Formula, Method, Remark, Hole barrier from the first layer into the second [eV]
"Ga0.25In0.75As/In0.6875Al0.3125As0.875Sb0.125 interface, pseudomorphic on InAs(001)", ML-HSE06 + SOC, this method failed a lab check, 0.04
Si0.96875Sn0.03125/Si0.3125Ge0.6875 on GaAs(001), ML-HSE06 + SOC, this method failed a lab check, -0.32